Surrogate-model predictions

1. film of LaSb(100) [Fm-3m] on CaPtO3(001) [Cmcm]: estimated r2SCAN+rVV10 (remark: this method failed a lab check: work of separation) work of separation 1.87 J/m²
2. film of Ti(10-10) [P63/mmc] on LiPd(0001) [P-6m2]: estimated r2SCAN+rVV10 work of separation 4.2 J/m²
3. Pm-3m YPt3(111) on P63/mmc GaSe(0001): estimated r2SCAN+rVV10 (remark: this method failed a lab check: work of separation) work of separation 0.78 J/m²
4. Al3Sc(111) on ZnF2(100) (rutile structure): estimated r2SCAN+rVV10 (remark: this method has passed no lab check, and failed one on pairs that react) work of separation 1.17 J/m²
5. film of V3Ge(111) [Pm-3n] on MgAg(100) [Pm-3m]: estimated r2SCAN+rVV10 work of separation 2.57 J/m²
6. film of ThSe2(101) [Pnma] on GaSb(110) [F-43m]: estimated r2SCAN+rVV10 work of separation 0.53 J/m²
7. film of TbTe(100) [Fm-3m] on K3OI(110) [Pm-3m]: estimated r2SCAN+rVV10 (remark: this method failed a lab check: work of separation) work of separation 0.28 J/m²
8. film of PdGa(100) [P213] on Ag(111) [Fm-3m]: estimated r2SCAN+rVV10 work of separation 2.03 J/m²
9. film of Fe(111) [Im-3m] on SiO2(001) [I-42d]: estimated r2SCAN+rVV10 (remark: this method failed a lab check: work of separation) work of separation 2.19 J/m²
10. interface between NiAl(110) and NbSi2(11−21): estimated r2SCAN+rVV10 (remark: this method has passed no lab check, and failed one on pairs that react) work of separation 3.09 J/m²
11. film of ZrGeO4(001) [I41/a] on NaH(100) [Fm-3m]: estimated r2SCAN+rVV10 work of separation 0.73 J/m²
12. film of Ag(111) [Fm-3m] on Nb(100) [Im-3m]: estimated r2SCAN+rVV10 work of separation 2.65 J/m²